Estimates, from a fitted model

# ML-estimated Debye temperature [K]; ML-estimated volume modulus [GPa]; ML-estimated average volume per atom [Å³ per atom]
intermetallic V2FeNi is 408 184 12.30
Ru3 Sb7 is 337 113 21.6
intermetallic Ba5Bi5Pd4 is 160 47.3 31.4
AgIn5O8 is 367 160 13.26
Ag2 Ni14 Te9 is 238 90 17.18
MgCo3C0.95B0.05 is 457 175 10.86
indium bismuth selenide (In0.6Bi1.4Se3) is 173 40.7 27.6
As1 Li3 O6 Zn2 is 468 80 11.00
Mg4Os6Au is 300 188 15.66
intermetallic V2.175Mn0.725Ga is 439 145 13.82
intermetallic YbPtBi2 is 153 83 24.9
rubidium gallium antimonide (Rb2Ga2Sb3) is 177 24.9 33.9